Machine-learning estimates, not calculations

{"compound": "C2221 Y3TaO7(110) on P-3m1 SnS2(0001)", "method": "ML-predicted r²SCAN+rVV10", "work of separation [J/m²]": 0.46}
{"compound": "Re(0001) in contact with rock salt-structured ZrN(001)", "method": "ML-predicted r²SCAN+rVV10", "remark": "this method has passed no lab check, and failed one on pairs that react", "work of separation [J/m²]": 3.12}
{"compound": "Au(111) in contact with Li-ended γ-LiAlO2-structured LiAlO2(101)", "method": "ML-predicted r²SCAN+rVV10", "remark": "this method failed a lab check: a work of adhesion's change between two substrates", "work of separation [J/m²]": 0.55}
{"compound": "orthorhombic BaPd(010) covered by orthorhombic TiGe2(111)", "method": "ML-predicted r²SCAN+rVV10", "work of separation [J/m²]": 1.45}
{"compound": "P21/m HfSe3(001) on I41/a BaWO4(101)", "method": "ML-predicted r²SCAN+rVV10", "work of separation [J/m²]": 0.27}
{"compound": "cubic Yb(111) covered by tetragonal Nb3B2(100)", "method": "ML-predicted r²SCAN+rVV10", "work of separation [J/m²]": 2.33}
{"compound": "rhombohedral NaHoS2(10-14) covered by B1 MgO(100)", "method": "ML-predicted r²SCAN+rVV10", "work of separation [J/m²]": 0.48}
{"compound": "tetragonal SrAu2O4(110) covered by tetragonal Ta3B2(110)", "method": "ML-predicted r²SCAN+rVV10", "remark": "this method failed a lab check: work of separation", "work of separation [J/m²]": 5.75}
{"compound": "AlB2-type ThNi2(0001) covered by monoclinic TaSb2(10-1)", "method": "ML-predicted r²SCAN+rVV10", "work of separation [J/m²]": 2.55}
{"compound": "tetragonal Ta2Si(101) covered by tetragonal Hf3Ge2(111)", "method": "ML-predicted r²SCAN+rVV10", "work of separation [J/m²]": 3.56}
{"compound": "Pnnm Pd2B(110) on Fm-3m Co2MnGa(110)", "method": "ML-predicted r²SCAN+rVV10", "work of separation [J/m²]": 3.11}
{"compound": "C54 RuAl2(111) covered by hexagonal Si3N4(10-10)", "method": "ML-predicted r²SCAN+rVV10", "work of separation [J/m²]": 2.69}